crystal & symmetry & theory & remark & estimated band gap [eV] \\
\hline
Br$_{12}$K$_{6}$Pt & R$\bar{3}$, no. 148 & ML-HSE06 & - & 0.95 \\
C$_{20}$H$_{32}$NbN$_{6}$O$_{12}$ & P$\bar{1}$, no. 2 & ML-HSE06 & - & 2.54 \\
Ba$_{2}$Ge$_{5}$In$_{2}$LaSe$_{11}$Y$_{12}$ & Pmm2, no. 25 & ML-HSE06 & - & 0.00 \\
DyW2SbO9 & Ibam & ML-HSE06 & 4f levels left out & 4.71 \\
MgMnIrPbI10 & Fmm2 & ML-HSE06 & - & 1.28 \\
Cs2RbBiTe3 & P213 & ML-HSE06 & - & 2.27 \\
BiF$_{6}$InK & Cmmm, no. 65 & ML-HSE06 & - & 0.47 \\
LiMo$_{2}$O$_{4}$ & Imma, no. 74 & ML-HSE06 & - & 1.32 \\
Cs2WSe2S2 & Pnma & ML-HSE06 & - & 2.58 \\
BaCuBi2Te2AuSe5 & C2 & ML-HSE06 & - & 0.82 \\
In3PTe3 & Pmn21 & ML-HSE06 & - & 0.61 \\
FeGe$_{8}$H$_{12}$N$_{2}$SSn$_{4}$ & Pmc2$_{1}$, no. 26 & ML-HSE06 & - & 1.22 \\
Li$_{3}$SnTe$_{8}$Y$_{3}$ & R$\bar{3}$m, no. 166 & ML-HSE06 & - & 0.06 \\
GeO$_{28}$Sr$_{12}$Te$_{3}$ & P1, no. 1 & ML-HSE06 & - & 4.25 \\
C$_{6}$H$_{8}$CdN$_{10}$O$_{2}$ & Fdd2, no. 43 & ML-HSE06 & - & 5.54 \\
MgSe$_{2}$Zn & P$\bar{4}$m2, no. 115 & an ML model of an optimally tuned hybrid with spin-orbit coupling & - & 3.57 \\
denningite-type CuMnO$_{10}$Te$_{4}$ & - & ML-HSE06+D3 & - & 3.25 \\
Bi$_{2}$GeO$_{4}$Se & Pbcm, no. 57 & ML-HSE06 & - & 1.98 \\
BiCs$_{5}$F$_{2}$O$_{4}$ & Amm2, no. 38 & ML-HSE06 & - & 3.63 \\
As$_{2}$Ga$_{4}$PSb & Pmn2$_{1}$, no. 31 & ML-HSE06 & - & 1.29 \\
O$_{32}$Os$_{7}$Pb$_{7}$PdPt & P31c, no. 159 & ML-HSE06 & - & 0.69 \\
Cd$_{2}$PRh$_{3}$ & P4$_{1}$32, no. 213 & ML-HSE06 & - & 0.00 \\
C$_{14}$H$_{10}$CdN$_{2}$O$_{5}$ & P2/c, no. 13 & ML-HSE06 & - & 3.84 \\
Cs$_{2}$Cu$_{2}$EuNiP$_{2}$ & R$\bar{3}$m, no. 166 & ML-GW (G0W0@r²SCAN) & - & 0.36 \\